Estimates, from a fitted model

Columns: ML-estimated bandgap [electron volts]; ML-estimated melting point [kelvin]; ML-estimated Debye characteristic temperature [kelvins]
zinc manganese selenide (Zn$_{0.93}$Mn$_{0.07}$Se) is 2.75, 1587, 260
Bi$_2$Se$_{0.25}$S$_{0.75}$I$_2$O$_{11}$ is 3.70, 871, 230
tungsten scandium nitride (WScN$_3$) (C2/c, #15) is 1.85, 1888, 390
barium mercury sulfide (Ba$_2$HgS$_3$) is 2.43, 1418, 200
niobium tantalum thallium sulfide (Nb$_{1.32}$Ta$_{0.68}$Tl$_4$S$_{11}$) is 1.70, 905, 160
Cd$_{0.95}$Te$_{0.05}$SnP$_2$ is 1.17, 1067, 280
cesium nitride (Cs$_3$N) (P6/mmm, #191) is 0.99, 579, 88
CaEu2Zn2O6 is 3.24, 1886, 390
Ba2SiH2S5 (Pbca) is 3.99, 1018, 230
Bi$_2$Te$_{1.14}$S$_{1.86}$ is 0.28, 983, 180
Li$_{0.5}$Zn$_{0.39}$Ge$_{1.5}$Ga$_{0.61}$N$_3$ is 3.39, 1697, 600
potassium gadolinium selenide (KGdSe$_2$) is 3.10, 1685, 230
LaK$_3$Si$_2$O$_7$ is 5.84, 1608, 400
Cs$_3$Bi$_{1.91}$Sb$_{0.09}$Br$_9$ is 2.58, 953, 120
manganese tantalum selenide (MnTaSe) is 1.02, 1688, 250
sodium potassium antimonide (Na$_{2.85}$K$_{0.15}$Sb) is 1.13, 1046, 250
Si0.39Ge0.61 is 1.00, 1259, 440
Ca0.05Sn0.95Se is 0.88, 1040, 200
zinc holmium selenide (ZnHo$_2$Se$_4$) is 1.86, 1693, 220
cesium titanium copper sulfide (Cs$_2$TiCu$_2$S$_4$) is 2.29, 1354, 240
Mg2Te4AgGa is 1.90, 1133, 190
Mg$_2$As$_{1.9}$P$_{0.1}$O$_7$ (C2/m, #12) is 5.75, 1461, 540
ScNaS$_3$O$_8$ is 5.04, 862, 340
potassium gallium silver sulfide (K$_2$Ga$_3$AgS$_6$) (C2/c, #15) is 2.70, 1082, 240